Estimates from a network trained on simulations for real and hypothetical materials (not calculations):

KTlSiSe3 (space group Aea2) | ML-r2SCAN and r2SCAN+rVV10 | static relative permittivity: 12.8
tetragonal magnesium plutonium nitride MgPuN<sub>2</sub> (space group #141), neutral missing N atom, in the nitrogen-rich limit | ML-r2SCAN | E<sub>f</sub>: 2.43 eV